# Properties predicted by machine learning for materials that may not exist (not simulated directly)

ML-r2SCAN+rVV10 gives Mn3CdS4 (space group #215) an isochoric specific heat at 298 K of 0.45 J/(g K).
ML-r²SCAN predicts that Ba2AgP2O8 (space group #12) has an isochoric specific heat at 298 K of 0.41 J/(g K).
ML-r²SCAN predicts that strontium pyrophosphate (Sr2P2O7) (space group #74) has an isochoric specific heat at 298 K of 0.53 J/(g K).
ML-r²SCAN gives ZnHgMoPdI2O12 (space group P-31c) an isochoric specific heat at 298 K of 0.37 J/(g K).
ML-r2SCAN+U gives Fe4Mg3SrO12 (space group #204) an isochoric specific heat at 298 K of 0.67 J/(g K).
ML-r²SCAN gives Bi2Nb2YbO4F2 (space group #9) an isochoric specific heat at 298 K of 0.26 J/(g K).
ML-r2SCAN+rVV10 predicts that Ca2SrBa3Po6 (space group #155) has an isochoric specific heat at 298 K of 0.16 J/(g K).
ML-r²SCAN gives ZrMnCr7Si17 (space group P-3) an isochoric specific heat at 298 K of 0.53 J/(g K).
ML-r²SCAN gives K2CdSO4Cl2 (space group #12) an isochoric specific heat at 298 K of 0.55 J/(g K).
ML-r²SCAN predicts that SFe6Ge6 (space group #191) has an isochoric specific heat at 298 K of 0.37 J/(g K).
ML-r²SCAN gives ScMoN3 (space group P21/m) an isochoric specific heat at 298 K of 0.48 J/(g K).
ML-r²SCAN gives AlHgCsTe3 (space group #15) an isochoric specific heat at 298 K of 0.19 J/(g K).
ML-r2SCAN+U gives Sr2V7Ga2Zn2Ba2O22 (space group #164) an isochoric specific heat at 298 K of 0.50 J/(g K).
ML-r²SCAN predicts that Al2Ag3YSe6 (space group #12) has an isochoric specific heat at 298 K of 0.30 J/(g K).
ML-r2SCAN+rVV10 predicts that rubidium niobate (RbNbO3) (space group #174) has an isochoric specific heat at 298 K of 0.44 J/(g K).
ML-r²SCAN gives ordered Ni3Si0.5Ge0.5 (space group #123) an isochoric specific heat at 298 K of 0.40 J/(g K).
ML-r²SCAN predicts that Mn4P6SeN12 (space group I-43m) has an isochoric specific heat at 298 K of 0.54 J/(g K).
ML-r2SCAN+rVV10 gives SnK2Se2 (space group #14) an isochoric specific heat at 298 K of 0.34 J/(g K).
ML-r2SCAN+rVV10 predicts that AlPbLa3Se7 (space group #173) has an isochoric specific heat at 298 K of 0.24 J/(g K).
ML-r2SCAN+rVV10 gives KSr2Br5 (space group I4/mcm) an isochoric specific heat at 298 K of 0.32 J/(g K).
ML-r²SCAN gives Pb3YRbF10 (space group #14) an isochoric specific heat at 298 K of 0.35 J/(g K).
ML-r2SCAN+rVV10 predicts that Mg6P3N (space group #148) has an isochoric specific heat at 298 K of 0.86 J/(g K).
ML-r²SCAN predicts that K2CuSO4F2 (space group #62) has an isochoric specific heat at 298 K of 0.69 J/(g K).
ML-r2SCAN+rVV10 gives Au2SiS3 (space group #36) an isochoric specific heat at 298 K of 0.25 J/(g K).